Properties predicted by machine learning for real and hypothetical materials (not simulated directly)

SrMg2CrN4 (space group Pmn21) was studied in ML-r2SCAN, where its hole–LO-phonon Fröhlich coupling α_h equals 2.2.
Be2AlO2N (space group Cmc21) was studied in ML-r2SCAN, where its hole–LO-phonon Fröhlich coupling α_h equals 2.7.
tetragonal BaC₂ (space group I4/mmm) was studied in ML-r2SCAN, where its hole–LO-phonon Fröhlich coupling α_h equals 7.
trigonal Cs₂CdO₄ (space group P3) was studied in ML-r2SCAN, where its hole–LO-phonon Fröhlich coupling α_h equals 13.
Within ML-r2SCAN, monoclinic BeGaHfN₃ (space group Cc) is found to have a hole–LO-phonon Fröhlich coupling α_h of 1.4.
Rb2AlBF8 (space group P3121) was studied in ML-r2SCAN, where its hole–LO-phonon Fröhlich coupling α_h equals 31.
orthorhombic CaAlO(LaO₃) (space group Ccc2) was studied in ML-r2SCAN, where its hole–LO-phonon Fröhlich coupling α_h equals 5.
Within ML-r²SCAN+rVV10 and r²SCAN, triclinic Sn(SeCN)₂ (space group P1̄) is found to have a hole–LO-phonon Fröhlich coupling α_h of 3.
Within ML-r2SCAN, orthorhombic La₂Al₂SnS₈ (space group Cmc2₁) is found to have a hole–LO-phonon Fröhlich coupling α_h of 2.8.
orthorhombic AlSnO(LaO₃) (space group Pnma) was studied in ML-r2SCAN, where its hole–LO-phonon Fröhlich coupling α_h equals 3.
Within ML-r2SCAN, orthorhombic La₂Al₂GeS₈ (space group Cmc2₁) is found to have a hole–LO-phonon Fröhlich coupling α_h of 2.7.
Within ML-r²SCAN+rVV10 and r²SCAN, monoclinic Fe₂WO₄(TeO₃)₂ (space group C2/c) is found to have a hole–LO-phonon Fröhlich coupling α_h of 4.
Within ML-r²SCAN+rVV10 and r²SCAN, monoclinic Cd₂Sn₂As₃P (space group C2) is found to have a hole–LO-phonon Fröhlich coupling α_h of 0.14.
Within ML-r2SCAN, monoclinic GaTi₂TaO₈ (space group P2/m) is found to have a hole–LO-phonon Fröhlich coupling α_h of 3.
Within ML-r2SCAN, orthorhombic TeO (space group P2₁2₁2₁) is found to have a hole–LO-phonon Fröhlich coupling α_h of 1.8.
rhombohedral RbCa(NO₂)₃ (space group R3) was studied in ML-r2SCAN, where its hole–LO-phonon Fröhlich coupling α_h equals 13.